Machine-learning estimates, not calculations

β-Ga2O3, Ca_Ga-K_Ga complex by ML-predicted HSE06 (remark: shallow levels aren't counted) -> ε(0/-1) above the valence band maximum 1.14 eV
monoclinic HfO2 [P21/c], lithium in place of one hafnium atom paired with a hydrogen atom at an interstitial site by estimated HSE06 (remark: shallow levels aren't counted) -> energy of the -2/-4 transition above the valence band top 5.01 eV
beta-Si3N4, Be_Si-V_N pair by surrogate HSE06 (remark: shallow levels aren't counted) -> transition level above valence band (-1/-2) 4.85 eV
monoclinic ZrO2, nitrogen atom at an interstitial site beside a W_Zr substitution by ML-predicted HSE06 (remark: shallow levels aren't counted) -> transition level above valence band (+3/+1) 1.94 eV
θ-Al2O3, single B atom replacing Al in the first coordination shell of the K-on-Al substitution by estimated HSE06 (remark: shallow levels aren't counted) -> transition level for 0/-1 relative to the VBM 1.74 eV
crystalline InGaZnO4, with Ga and Zn ordered in rows, Be on In's site next to Li on Zn's site by ML-predicted HSE06 (remark: shallow levels aren't counted) -> +1/0 level, VBM-referenced 0.42 eV
wurtzite AlN [P63mc], nearest-neighbour configuration of the Si-on-Al substitution and the Cl-on-N substitution by surrogate HSE06 (remark: shallow levels aren't counted) -> ε(+1/0) referenced to the valence band edge 5.31 eV
diamond cubic Si [Fd-3m], interstitial K next to interstitial vanadium (V, which isn't a vacancy) by ML-predicted HSE06 hybrid DFT (remark: shallow levels aren't counted) -> E(+1/+2) - E_VBM 0.6 eV
bixbyite Y2O3, B_Y-Co_i complex by estimated HSE06 (remark: shallow levels aren't counted) -> E(+4/+3) − E_VBM 0.19 eV
wurtzite GaN, oxygen interstitial beside an oxygen atom at an interstitial site by ML-predicted HSE06 (remark: shallow levels aren't counted) -> thermodynamic +2/+1 level above the valence band 0.32 eV
c-In2O3, nearest-neighbor pair of a Zr_In substitution and P replacing an O atom by ML-estimated HSE06 (remark: shallow levels aren't counted) -> transition level above valence band (+6/+4) 1.18 eV
zinc-blende InP, C on In's site next to a vacancy of P by surrogate HSE06 (remark: shallow levels aren't counted) -> transition level above valence band (+2/+1) 0.89 eV
wurtzite ZnO, Mg on Zn's site next to interstitial F by estimated HSE06 (remark: shallow levels aren't counted) -> transition level above valence band (0/-1) 0.61 eV
In0.5Ga0.5As, with In and Ga in alternate (001) planes (the real alloy is mostly random), Zr_In substitution paired with a Ga atom at an interstitial site by ML-HSE06 (remark: shallow levels aren't counted) -> transition level above valence band (+2/0) 0.51 eV
rutile TiO2, nearest-neighbor pair of an O interstitial and Ba on the Ti site by ML-estimated HSE06 (remark: shallow levels aren't counted) -> transition level for +1/0 relative to the VBM 0.68 eV
α-quartz SiO2, nearest-neighbor pair of an iron atom occupying a silicon site and arsenic at a silicon site by surrogate HSE06 (remark: shallow levels aren't counted) -> +1/0 ionization level above the VBM 1.12 eV